Surrogate-model predictions

1. cubic ZrB$_{12}$(100) on cubic AlP(100): ML-r²SCAN+rVV10 (remark: this method failed a lab check: work of separation) W$_{sep}$ 2.15 J m⁻²
2. orthorhombic Sr$_2$Si(001) on matlockite-type NdOCl(001): ML-r²SCAN+rVV10 W$_{sep}$ 0.46 J m⁻²
3. cubic V$_3$Sn(111) on hexagonal CdS(10$\bar{1}$0): ML-r²SCAN+rVV10 (remark: this method failed a lab check: work of separation) W$_{sep}$ 2 J m⁻²
4. CuAu-type NbIr(100) on cubic LaRu$_2$(110): ML-r²SCAN+rVV10 W$_{sep}$ 4.4 J m⁻²